Surrogate-model predictions for known or invented materials (not simulated directly).

We ran ML-r2SCAN on AuIr2MgMn3Zn (space group C2) and found that its interband ε2 (0.5 eV) is 49.
When Al3Dy3Ga3Ta7W5 (space group P63mc) is calculated with ML-r2SCAN, the elastic constant (C11) is 288 GPa.